Surrogate-model predictions

crystal; symmetry; case; functional; remark; result
HfO2; P21/c; +1 state of diffusing Co interstitials, monoclinic; estimated HSE06; -; activation energy for migration 2.85 eV
3C-SiC; -; Be_Si-H_i pair; surrogate HSE06; -; binding energy in the neutral charge state 3.87 eV
α-Al2O3; -; C_O-Na_i complex; surrogate HSE06; shallow levels aren't counted; thermodynamic charge transition level (+4/+3) from the valence band 1.81 eV